1. SiGe₃ with an a-Y₀.₇Al₀.₃O₁.₀₉N₀.₂₇ overlayer: ML-r2SCAN with hybrid band edges (remark: a learned potential made the glass; this method failed a lab check) electron injection barrier 1.98 eV